* cubic U7Ga25FeRu3 (Pm-3m, cubic): ML-r2SCAN predicted bandgap energy 0.00 eV
* tetragonal AcPtB4 (I4/mmm, tetragonal): ML-r2SCAN intrinsic resistivity at 300 K 45.9 μΩ·cm